NaTaO3(010) (orthorhombic perovskite structure)–Re(0001) interface | ML-r²SCAN+rVV10 with HSE06 band edges | Schottky barrier height for electrons: 0.34 eV
SnO2(101) (rutile structure)–Pb(001) interface | ML-r²SCAN+rVV10 with HSE06 band edges | Schottky barrier height for electrons: -0.25 eV
La2SiO5(−101) (X1 oxyorthosilicate structure)–Na(110) interface | ML-r²SCAN+rVV10 with HSE06 band edges | Schottky barrier height for electrons: 1.47 eV
Os(0001) on GaN(10−10) (wurtzite structure) | ML-r²SCAN+rVV10 with HSE06 band edges | Schottky barrier height for electrons: 1.50 eV